Q: What does ML-r2SCAN with HSE06 band edges give for Si(100) with a Zr3Ga2 overlayer (remark: this method failed a lab check)?
A: The Schottky barrier to the conduction band is 0.22 eV.

Q: What does ML-r2SCAN with HSE06 band edges give for Si(100) with a PdSn overlayer, with B segregation (remark: this method failed a lab check)?
A: The Schottky barrier to the conduction band is 0.73 eV.

Task: estimate the ML-r2SCAN with HSE06 band edges result for Ge(111) with an AuCu3 overlayer (remark: this method failed a lab check).
Answer: Schottky barrier to the conduction band 0.65 eV

Task: estimate the ML-r2SCAN with HSE06 band edges result for diamond(111) with a Rh2Sn overlayer (remark: this method failed a lab check).
Answer: Schottky barrier to the conduction band 4.20 eV